Machine-learning estimates, not calculations

We ran ML-r2SCAN+rVV10 on cubic niobium-tin (111) grown on rhombohedral cesium oxide (0001) (remark: this method failed a lab check: work of separation) and found that its interfacial work of separation is 0.48 J m⁻².
When P6/mmm LaCu2(10-11) on Pm-3m BaSnO3(110) is calculated with ML-r2SCAN+rVV10 (remark: this method failed a lab check: work of separation), the interfacial work of separation is 2.45 J m⁻².